Crystal & Space group & Functional & Cohesive energy [eV/atom] \\
\hline
LiCaBiN2 & Pmmm & ML-DFT (r2SCAN) & 3.58 \\
Ca4Cu3Al & Pmm2 & ML-DFT (r2SCAN) & 3.05 \\
Y3AgGeS7 & P63 & ML-r2SCAN+rVV10 & 5.12 \\
HfFeCu2 & Pmmn & ML-DFT (r2SCAN) & 4.77 \\